Estimates, from a fitted model

ML-estimated band-gap energy [electron volts]
sodium tin mercury sulfide (Na₂Sn₂HgS₆) is 2.57
Rb₂Ba₃Sm₂In₆O₁₆ is 3.29
K₂Sb₈B₃ is 0.68
Hg(ScSe₂)₂ is 1.01
potassium cesium cadmium telluride (K₅.₅₂Cs₀.₄₈CdTe₄) is 2.57
Al0.1Ga0.9N is 3.55
Sb2SO6 is 4.43
AgCd₁.₉Zn₀.₁GaSe₄ is 1.49
B₅Cl₄ is 3.48
potassium gold chloride (KAuCl₃) is 1.72
potassium niobium cadmium oxide (KNb₃Cd₂O₁₀) is 3.41
gallium tantalum niobium selenide (GaTa₃.₂Nb₀.₈Se₈) is 0.04
strontium indium arsenide (Sr₃InAs₃) (space group Pnma, No. 62) is 0.99
Ge₄ZnCu₃O₁₂ is 2.79
EuMgPO (space group P4/nmm, No. 129) is 1.10
KAl(SO₃)₂ is 6.62
Sc2CdGa3SbS7 is 1.93
calcium telluride (Ca₄Te₇) is 1.25
CsSe₃P is 2.13
Sr2SiS4 is 3.87
KNdSiS₃.₆Se₀.₄ is 3.21
Sr0.1Ba1.9InTaO6 is 4.16
Cs₂Bi₀.₃₂AgAs₀.₆₈Br₆ is 2.18
Ba3Y2Se16P4 is 2.22
RbK0.675Tl0.225Cl3 is 2.77
Zr0.85Hf0.15Se2 is 1.03
GdCd4Au3O10 is 2.02
TlBiSb₂S₆ (space group P2₁, No. 4) is 1.42
copper mercury sulfide (Cu₂HgS₂) is 1.37
barium gallium lanthanum selenide (Ba₂GaLaSe₅) is 2.25
barium aluminum nitride (Ba₃Al₂N₄) is 2.42
lead strontium selenide (Pb₀.₇₅Sr₀.₂₅Se) is 0.84